Properties predicted by machine learning (not calculations).

Formula  Symmetry  Case  Functional  Remark  Result
magnesium orthotitanate (Mg2TiO4)  P4_122  substitutional fluorine impurity at the oxygen site  ML-r2SCAN with HSE06 band edges  further charges may be stable  (+/0) defect level above the top of the valence band 4.08 eV
1L-ZrSe3 in contact with ruthenium dioxide (110)  -  -  ML-r2SCAN+rVV10 with HSE06 band edges  this method failed a lab check  n-type Schottky barrier height 0.58 eV
BaNbTcO7  R-3  -  ML-HSE06  -  electronic part of the relative permittivity (ε_el) 3.86
LiAgAl2Te4  I-4  -  ML-HSE06  -  E_form -0.66 eV atom⁻¹